# Values estimated by a neural network for known or invented materials

Q: What does ML-DFT-r2SCAN give for orthorhombic Ni$_{2}$Fe$_{2}$O$_{5}$ in Ima2?
A: The bulk modulus is 176 GPa.